Estimates for ideal, clean interfaces

Task: estimate the ML-estimated r2SCAN+rVV10 result for orthorhombic HfTe₅(021) on hexagonal AlTi₄N₃(0001).
Answer: work of separation 2.44 J/m2

Task: estimate the ML-estimated r2SCAN+rVV10 result for tetragonal CdSnAs₂(100) on tetragonal TlInTe₂(211).
Answer: work of separation 0.5 J/m2

Task: estimate the ML-estimated r2SCAN+rVV10 result for tetragonal Sr₄As₂O(001) on tetragonal SmSF(001).
Answer: work of separation 0.57 J/m2

Q: What does ML-estimated r2SCAN+rVV10 give for hexagonal AlTi₄N₃(0001) on hexagonal LiO(0001) (remark: this method failed a lab check: work of separation)?
A: The work of separation is 11.07 J/m2.

Q: What does ML-estimated r2SCAN+rVV10 give for orthorhombic Pd₃Te₂(010) on cubic NbIr₃(110)?
A: The work of separation is 3.63 J/m2.

Task: estimate the ML-estimated r2SCAN+rVV10 result for hexagonal MoC(101̄0) on tetragonal YB₄(110).
Answer: work of separation 4.01 J/m2

Q: What does ML-estimated r2SCAN+rVV10 give for rhombohedral AlF₃(101̄4) on cubic CuBr(110)?
A: The work of separation is 0.3 J/m2.

Task: estimate the ML-estimated r2SCAN+rVV10 result for Fm-3m Co2FeAl(110) on P63/mmc Zn(0001).
Answer: work of separation 2.49 J/m2

Task: estimate the ML-estimated r2SCAN+rVV10 result for tetragonal NbAs(001) on rhombohedral Ga₃PO₇(112̄0) (remark: this method failed a lab check: work of separation).
Answer: work of separation 3.46 J/m2

Q: What does ML-estimated r2SCAN+rVV10 give for Ce(001) on B2O3(01−11) (trigonal boria structure) (remark: this method failed a lab check: a work of adhesion's change between two substrates)?
A: The work of separation is 0.89 J/m2.

Task: estimate the ML-estimated r2SCAN+rVV10 result for W(110) [Im3̄m] on cubic Na₂Te(111) (remark: this method failed a lab check: work of separation).
Answer: work of separation 0.63 J/m2

Task: estimate the ML-estimated r2SCAN+rVV10 result for Cmcm TiSi2(010) on Pm-3m ZrRu(110).
Answer: work of separation 3.87 J/m2

Q: What does ML-estimated r2SCAN+rVV10 give for rock salt-structured LiCl(110) covered by Be(0001) (remark: this method failed a lab check: a work of adhesion's change between two substrates)?
A: The work of separation is 0.31 J/m2.

Task: estimate the ML-estimated r2SCAN+rVV10 result for orthorhombic MgNb₂O₆(010) on monoclinic ZnWO₄(010).
Answer: work of separation 1.7 J/m2

Q: What does ML-estimated r2SCAN+rVV10 give for Fm-3m KBr(100) on P-4m2 InGaAs2(100) [zincblende (110)]?
A: The work of separation is 0.24 J/m2.

Task: estimate the ML-estimated r2SCAN+rVV10 result for tetragonal MoSi₂(101) on tetragonal FeNi(101).
Answer: work of separation 4.15 J/m2

Task: estimate the ML-estimated r2SCAN+rVV10 result for Pnma SrV2O6(001) on R-3m NiBr2(0001).
Answer: work of separation 0.23 J/m2

Task: estimate the ML-estimated r2SCAN+rVV10 result for cubic LaMg(110) on monoclinic BiVO₄(111̄) (remark: this method failed a lab check: work of separation).
Answer: work of separation 2.69 J/m2

Q: What does ML-estimated r2SCAN+rVV10 give for Fm-3m Co2MnGa(100) on Pm-3m BaSnO3(110) (remark: this method failed a lab check: work of separation)?
A: The work of separation is 2.62 J/m2.

Task: estimate the ML-estimated r2SCAN+rVV10 result for hexagonal LaZn₅(101̄0) on tetragonal ZrSiSe(001).
Answer: work of separation 1.25 J/m2

Task: estimate the ML-estimated r2SCAN+rVV10 result for tetragonal Sn(101) on rhombohedral NaErS₂(0001) (remark: this method failed a lab check: work of separation).
Answer: work of separation 0.46 J/m2

Task: estimate the ML-estimated r2SCAN+rVV10 result for InSe(0001) [P6₃/mmc] on orthorhombic SnS(100).
Answer: work of separation 0.28 J/m2

Q: What does ML-estimated r2SCAN+rVV10 give for orthorhombic perovskite-structured NaTaO₃(001) covered by Zr(0001) (remark: this method failed a lab check: a work of adhesion's change between two substrates)?
A: The work of separation is 2.3 J/m2.

Q: What does ML-estimated r2SCAN+rVV10 give for rutile-structured SnO₂(101) covered by Ta(110) (remark: this method failed a lab check: a work of adhesion's change between two substrates)?
A: The work of separation is 5.03 J/m2.

Task: estimate the ML-estimated r2SCAN+rVV10 result for cubic NbO(100) on cubic InP(100) (remark: this method failed a lab check: work of separation).
Answer: work of separation 3.17 J/m2

Q: What does ML-estimated r2SCAN+rVV10 give for trigonal IrGe₄(0001) on cubic Rh(100)?
A: The work of separation is 4.2 J/m2.

Q: What does ML-estimated r2SCAN+rVV10 give for monoclinic MoO₂(010) on rhombohedral Bi₃Se₄(0001)?
A: The work of separation is 0.28 J/m2.

Q: What does ML-estimated r2SCAN+rVV10 give for I4/mcm Zr2Ni(101) on Pna21 CdP2(010) (remark: this method failed a lab check: work of separation)?
A: The work of separation is 2.32 J/m2.

Task: estimate the ML-estimated r2SCAN+rVV10 result for cubic YbHg(110) on rhombohedral Bi₄Se₃(0001).
Answer: work of separation 1.23 J/m2

Q: What does ML-estimated r2SCAN+rVV10 give for P63/mmc Re(10-10) on Fm-3m PrH2(110)?
A: The work of separation is 2.73 J/m2.

Task: estimate the ML-estimated r2SCAN+rVV10 result for rhombohedral ZnPdF₆(011̄2) on trigonal SiO₂(101̄0).
Answer: work of separation 2.82 J/m2

Q: What does ML-estimated r2SCAN+rVV10 give for hexagonal ScB₂(0001) on hexagonal Ru(0001)?
A: The work of separation is 5.66 J/m2.